Estimates from a network trained on simulations for possibly hypothetical materials.

[ML-r2SCAN+rVV10 with HSE06 band edges] film of PtIn2(110) on Ca2Si(100) (remark: this method failed a lab check): electron barrier = 0.5 eV
[ML-r2SCAN+rVV10 with HSE06 band edges] film of TiAlN2(001) [rock salt (100)] on ZnSe(110) (remark: this method failed a lab check): electron barrier = 0.4 eV
[ML-r2SCAN+rVV10 with HSE06 band edges] film of TiN(100) on GeS(100) (remark: this method failed a lab check): electron barrier = 0.2 eV
[ML-r2SCAN+rVV10 with HSE06 band edges] Fm-3m Pd(110) on Fm-3m Be2C(111) (remark: this method failed a lab check): electron barrier = 1.4 eV
[ML-r2SCAN+rVV10 with HSE06 band edges] film of ScSe(100) on PrScO3(100) (remark: this method failed a lab check; 4f levels left out): electron barrier = 1.5 eV
[ML-r2SCAN+rVV10 with HSE06 band edges] film of HfB12(110) on cubic ZrO2(111) (remark: this method failed a lab check): electron barrier = 1.3 eV
[ML-r2SCAN+rVV10 with HSE06 band edges] film of CoSi2(111) on ZnGa2S4(100) (remark: this method failed a lab check): electron barrier = 1.7 eV
[ML-r2SCAN+rVV10 with HSE06 band edges] film of NbAs2(20-1) on SiC2N4(100) (remark: this method failed a lab check): electron barrier = 3.3 eV
[ML-r2SCAN+rVV10 with HSE06 band edges] Fm-3m InTe(110) on I-42d AgInTe2(110) (remark: this method failed a lab check): electron barrier = 0.2 eV
[ML-r2SCAN+rVV10 with HSE06 band edges] film of FeRh(110) on SrBiO3(010), lattice match 2 (remark: this method failed a lab check): electron barrier = 0.1 eV
[ML-r2SCAN+rVV10 with HSE06 band edges] film of PtSe2(0001) on NaHF2(01-12) (remark: this method failed a lab check): electron barrier = 4.5 eV
[ML-r2SCAN+rVV10 with HSE06 band edges] P4/mmm MnIr(110) on Cmcm Ca3VN3(100) (remark: this method failed a lab check): electron barrier = 1.2 eV
[ML-r2SCAN+rVV10 with HSE06 band edges] film of YAg(110) on YInO3(10-10) (remark: this method failed a lab check): electron barrier = 0.1 eV
[ML-r2SCAN+rVV10 with HSE06 band edges] film of AuSn(10-11) on Dy2O3(110) (remark: this method failed a lab check; 4f levels left out): electron barrier = 2.2 eV
[ML-r2SCAN+rVV10 with HSE06 band edges] film of Ta2N(10-10) on CuGaSe2(110) (remark: this method failed a lab check): electron barrier = 0.4 eV
[ML-r2SCAN+rVV10 with HSE06 band edges] film of TiN(100) on SnF4(001) (remark: this method failed a lab check): electron barrier = 0.0 eV